Estimated by a model fitted to DFT

| formula | method | remark | work of separation [J/m²] |
|---|---|---|---|
| P6̄m2 GaSe(0001) on top of R3̄m CaCN₂(011̄2) | ML-r2SCAN+rVV10 | - | 0.28 |
| Fm3̄m NbN(100) on top of P4/mcc NbTe₄(100) | ML-r2SCAN+rVV10 | - | 0.96 |
| Pca2₁ ZrO₂(110) on top of Cmcm La₃TaO₇(100) | ML-r2SCAN+rVV10 | - | 1.55 |
| P6/mmm VB2(10-11) on Fm-3m ScSe(100) | ML-r2SCAN+rVV10 | - | 1.89 |
| Fm3̄m NbC(100) on top of P6₃/mmc Ti₃SiC₂(101̄2) | ML-r2SCAN+rVV10 | - | 2.95 |
| Cmcm YSi(001) on Pm-3m MgAu(110) | ML-r2SCAN+rVV10 | - | 1.7 |
| Ba(110)/N-terminated Ta₂N(112̄1) stack | ML-r2SCAN+rVV10 | this method has passed no lab check, and failed one on pairs that react | 1.65 |
| Pnma NdScO3(100) on F-43m SiGe(110) | ML-r2SCAN+rVV10 | - | 1.93 |